formula; symmetry; system; method; valence band maximum below the vacuum level [eV]
ordered W0.5Mo0.5S2; Cmm2, #35; (010) surface, from the bulk band edges; ML-HSE06; 5.59
C6H5NO5S; P-1, #2; (1-10) surface, from the bulk band edges; ML-HSE06; 7.20
ordered SnTeS3; P2_1/c, #14; (011) surface, from the bulk band edges; ML-HSE06; 5.50
Sr2H3I; P-3m1; (10-11) surface, from the bulk band edges; ML-HSE06; 4.23